Estimated by a model fitted to DFT

estimated r2SCAN+rVV10 run on Cu2CdSiS4(010) [Pmn2_1] covered by FeP2(010) [Pnnm] finished: work of separation per unit area = 0.8 J m-2
estimated r2SCAN+rVV10 run on HfTe2(0001) [P-3m1] covered by Nb(111) [Im-3m] finished: work of separation per unit area = 1.7 J m-2